Sr3Ti2O7 in I4/mmm, No. 139, fluorine at the oxygen position (F_{O}), optimal growth conditions for forming the defect by ML-r2SCAN with HSE06 band edges (remark: further charges may be stable) → defect formation energy at mid-gap -1.98 eV
Sc7Mo12TcO48 in P1, Mo on Sc's site, in the growth that favours it most by ML-r2SCAN with HSE06 band edges (remark: further charges may be stable) → defect formation energy at mid-gap 1.06 eV
Cu3NbSe2S2 in Cmm2, Sb on S's site, in the growth that favours it most by ML-r2SCAN with HSE06 band edges (remark: further charges may be stable) → defect formation energy at mid-gap 1.52 eV
Hf2TaO2N3 in Cmcm, No. 63, vanadium at the hafnium position by an ML model of the study of a defect (r2SCAN, against HSE06's band edges) (remark: further charges may be stable) → ΔHf of the defect at EF = E_VBM + Eg/2 in its most favorable growth limit 2.10 eV